ML estimates (not simulated directly).

## iron(110) deposited on potassium antimonide (101̄0), coincidence cell 2
ML-r2SCAN+rVV10 with HSE06 band edges results
remark: this method failed a lab check
electron barrier: 0.03 eV

## Ag(111) on Si2N2O(010) (sinoite structure)
ML-r2SCAN+rVV10 with HSE06 band edges results
electron barrier: 4.32 eV

## triclinic Sc₂₃Te₂S₂₄Br₂₃ (space group P1, no. 1), (101) facet
ML-r2SCAN+rVV10 results
surface energy: 0.36 J/m2

## orthorhombic Zn₂Ga₂O₅ (space group Cmc2₁, no. 36)
ML-DFT (r2SCAN) results
static dielectric constant: 9.2

## ZrCuP (space group P-6m2)
ML-DFT (r2SCAN) results
formation energy: -0.95 eV/atom

## triclinic C₁₄H₁₃NO₆ (space group P1̄, no. 2)
ML-r2SCAN+rVV10 results
hole mass: 10.3 m_e

## Y2ON (space group R-3m)
ML-DFT (r2SCAN) results
predicted band gap: 0.00 eV

## amorphous Ti37Sr32Zr31 oxide
ML-r2SCAN+rVV10 results
remark: a learned potential made the glass
Young's modulus: 92 GPa

## tetragonal CuGa₂AsSb₂ (space group I4̄m2, no. 119)
ML-HSE06 with spin-orbit coupling where it matters, over all directions results
electron effective mass: 0.066 m_e

## amorphous lead aluminum oxide (Pb₀.₅₈Al₀.₄₂O₁.₂₁)
ML-r2SCAN+rVV10 results
remark: a learned potential made the glass
Young's modulus: 46.4 GPa

## a-As-Sb-Te (14 at.% Sb and 6 at.% Te, balance As)
an ML model of a learned potential results
density: 5.06 g/cm³

## orthorhombic Sr₃TiSe₂O₁₁ (space group Pnma, no. 62)
ML-DFT (r2SCAN) results
mean linear thermal expansion at 300 K: 13.0 ppm/K

## tetragonal Sc₂RhZnC (space group P4/mmm, no. 123), (110) facet
ML-DFT (r2SCAN) results
surface energy: 1.63 J/m2

## cubic YbB₆ (ytterbium hexaboride) (space group Pm3̄m, no. 221), Yb–B antisite pair, charge: 0
ML-DFT (r2SCAN) results
energy to exchange two nearby atoms: 8.01 eV

## Nd2Cd6S9 (space group P31m), Cd on S's site, in the growth that favours it most
ML-r2SCAN+rVV10 with HSE06 band edges results
remark: further charges may be stable
formation energy with Fermi level in mid gap: 1.34 eV

## NiAs2 on diamond(110)
ML-r2SCAN with HSE06 band edges results
remark: this method failed a lab check
electron barrier: 4.08 eV